Machine-learning estimates, not calculations

The nearest-neighbour configuration of one Be atom in an interstitial position and Zn occupying one C site in 4H-SiC was studied in ML-HSE06, where its binding energy of the pair in charge state +2 equals 1.42 eV.